Properties predicted by machine learning (not simulated directly)

formula; space group; case; functional; remark; result
Lu7BiO12; R-3; -; ML-r²SCAN+rVV10; -; rigidity modulus 66 GPa
aluminum monophosphide (AlP); F-43m; (100) face, from the bulk band edges; ML-r²SCAN; -; valence band maximum below the vacuum level 5.76 eV
P63/mmc VP(10-10) on Pnma Cd2SiAs4(001); -; -; ML-r²SCAN+rVV10; this method failed a lab check; W_sep 0.97 J/m2
Cs4CdIr12Sb6P4; R-3; -; ML-r²SCAN; -; bulk modulus B0 61 GPa
Fd-3m TiW(110) [bcc (110)] on Cmc21 BaZnF4(110); -; -; ML-r²SCAN+rVV10 with HSE06 band edges; this method failed a lab check; n-SBH 1.85 eV
AuZn on Si(111), with interfacial O; -; -; ML-r²SCAN with HSE06 band edges; this method failed a lab check; n-SBH 0.71 eV
Na2PdTeO6(10-12); P-31c; -; ML-r²SCAN; -; surface energy γ 1.01 J/m2
Ag3Pd7Si4(13-1); C2/m; -; ML-r²SCAN; -; surface energy γ 1.20 J/m2
Cs3ReO5; Cmcm; -; ML-r²SCAN; -; estimated band gap Eg 3.02 eV
NbW(PO4)3; Pbcn; -; ML-HSE; -; optical dielectric constant 3.27
Y4CoZn; C2/c; -; ML-r²SCAN; -; electrical resistivity at 300 K 154 μΩ cm
Ba6Sr2BiSb3F4; Cmce; -; ML-r²SCAN+rVV10; -; rigidity modulus 22.1 GPa
CaAu8In2; P-1; -; ML-r²SCAN; -; bulk modulus B0 101 GPa
Bi2Ir2O7(111) on an InSe(0001) (P-6m2) substrate; -; -; ML-r²SCAN+rVV10; this method failed a lab check; W_sep 0.58 J/m2
Ga4Al2O9; P-3c1; -; ML-HSE; -; estimated band gap Eg 5.61 eV
Hg0.25Cd0.75Se/In0.625Ga0.375As0.75Sb0.25 on InP(001); -; -; ML-HSE06 with spin–orbit coupling; this method failed a lab check; Ec(In0.625Ga0.375As0.75Sb0.25) - Ec(Hg0.25Cd0.75Se) 0.28 eV